Values estimated by a neural network for known or invented materials (not simulated directly):

monoclinic BaPuV2O8 in C2/m by ML-HSE06 hybrid DFT -> predicted band gap 3.23 eV
monoclinic cadmium pyroniobate in C2/m by ML-HSE06 hybrid DFT -> predicted band gap 4.70 eV
tetragonal Sr8YV3O16 in P4/m by ML-r2SCAN+U (remark: without LO-TO splitting) -> ω_max(Γ) 775 cm^-1
cubic ErZr3P4(100) in Pm-3m by ML-r2SCAN meta-GGA -> r²SCAN ΔE_ads(O) -0.74 eV